# Approximate values from a learned model for possibly hypothetical materials (not calculations)

When Eu(CH3ON)2(HCO2)3 [C2] is calculated with ML-DFT-r2SCAN, the centroid of the phonon DOS is 997 cm^-1.
We ran ML-DFT-r2SCAN on ClFO8Rb6Se2 [P-1] and found that its centroid of the phonon DOS is 254 cm^-1.
When GaO6TcZr [P4_2nm] is calculated with ML-r²SCAN+U, the centroid of the phonon DOS is 366 cm^-1.
When Ni3Fe2Si3 [Cmcm] is calculated with ML-DFT-r2SCAN, the centroid of the phonon DOS is 253 cm^-1.
We ran ML-r²SCAN+U on BaF7FeZn [P2/c] and found that its centroid of the phonon DOS is 252 cm^-1.
We ran ML-r²SCAN+U on F6GaZn [R-3] and found that its centroid of the phonon DOS is 264 cm^-1.
When Ga4TcWS10 [Cmcm] is calculated with ML-r²SCAN+rVV10, the centroid of the phonon DOS is 240 cm^-1.
We ran ML-DFT-r2SCAN on YZr7NpPa7C16 [F-43m] and found that its centroid of the phonon DOS is 301 cm^-1.
When InRhF6 [P-1] is calculated with ML-DFT-r2SCAN, the centroid of the phonon DOS is 295 cm^-1.
When BeSiP2 [P-4m2] is calculated with ML-DFT-r2SCAN, the centroid of the phonon DOS is 381 cm^-1.
When As2GaIn2P [P-1] is calculated with ML-DFT-r2SCAN, the centroid of the phonon DOS is 174 cm^-1.
We ran ML-DFT-r2SCAN on DyNaO2 [R3] and found that its centroid of the phonon DOS is 275 cm^-1.
We ran ML-r²SCAN+U on La4SnCo3O12 [P-1] and found that its centroid of the phonon DOS is 306 cm^-1.
When ordered Ba0.5Sr0.5CeO3 [Pmc2_1] is calculated with ML-DFT-r2SCAN, the centroid of the phonon DOS is 242 cm^-1.
When KSc(SeO3)2 [Pnma] is calculated with ML-DFT-r2SCAN, the centroid of the phonon DOS is 343 cm^-1.
When FeMg2O6Zr [R3] is calculated with ML-r²SCAN+U, the centroid of the phonon DOS is 364 cm^-1.